Estimates, from a fitted model

RT ML-estimated band gap of KTaH4N2O2: 3.80 electron volts
Does anyone have the ML-estimated dielectric constant of MoSe2O9 handy?
It's 8.
Sample: DyCPt. Known ML-estimated highest Γ-point phonon frequency: 810 cm⁻¹.
At room temperature the ML-estimated elastic constant C11 of Cu0.98Au0.02 is approximately 160 gigapascals.